Within ML-DFT-r2SCAN, hexagonal Sn6Nb6Tb (space group P6/mmm) is found to have a reflectivity at 450 nm of 45.8 %.